Surrogate-model predictions

1. polar orthorhombic HfO2, Cd atom occupying a Hf site next to Ta in place of one Hf atom: ML-predicted HSE06 reaction energy gain for Cd_Hf(+1) + Ta_Hf(+1) → Cd_Hf–Ta_Hf(+2) 0.12 eV